Lab notebook, p. 12: Cs₂SiCl₆, ML-estimated formation enthalpy = -1.89 eV/atom
Lab notebook, p. 12: Zn₃Bi₂ (P3̄m1), ML-estimated formation enthalpy = -0.06 eV/atom
Lab notebook, p. 12: SBiBr0.48F0.52 (Pnma), ML-estimated formation enthalpy = -0.89 eV/atom
Lab notebook, p. 12: Lu₂ZnS₄, ML-estimated formation enthalpy = -2.04 eV/atom
Lab notebook, p. 12: TaVSe₅ (Pnma), ML-estimated formation enthalpy = -0.80 eV/atom
Lab notebook, p. 12: Rb3LaGaF9, ML-estimated formation enthalpy = -3.47 eV/atom
Lab notebook, p. 12: As₂RuO₇, ML-estimated formation enthalpy = -1.32 eV/atom
Lab notebook, p. 12: La₂.₇Ca₀.₃Te₄, ML-estimated formation enthalpy = -1.69 eV/atom
Lab notebook, p. 12: TiNi₂Pd, ML-estimated formation enthalpy = -0.54 eV/atom
Lab notebook, p. 12: LiFe(SeO₄)₂, ML-estimated formation enthalpy = -1.22 eV/atom
Lab notebook, p. 12: La₃Ni₄, ML-estimated formation enthalpy = -0.32 eV/atom
Lab notebook, p. 12: F₄LiSb, ML-estimated formation enthalpy = -2.74 eV/atom
Lab notebook, p. 12: Ti5Nb15Si12, ML-estimated formation enthalpy = -0.73 eV/atom